Approximate values from a learned model for materials that may not exist

Q: What does ML-DFT-r2SCAN give for trigonal Sn3Zn3WO6(NbO4)2 (P321)?
A: The effective hole mass is 2.62 m₀.

Q: What does ML-DFT-r2SCAN give for monoclinic Zn2GaPN4 (Pc)?
A: The effective hole mass is 1.39 m₀.

Q: What does ML-r2SCAN+rVV10 give for trigonal CsRbCd2Sb2 (P-3m1)?
A: The effective hole mass is 0.309 m₀.

Task: estimate the ML-r2SCAN+rVV10 result for tetragonal Fr2GeCl4 (I4/mmm).
Answer: effective hole mass 0.200 m₀